Task: estimate the ML-r2SCAN+rVV10 with HSE06 band edges result for Fm-3m GeTe(110) on P212121 GeF2(011).
Answer: valence-band edge of GeTe above that of GeF₂ 2.74 eV

Q: What does ML-DFT-HSE06 give for C on Sn's site in MgCdSn2P4 (I-4) (remark: further charges may be stable)?
A: The (+/0) CTL above the VBM is 0.01 eV.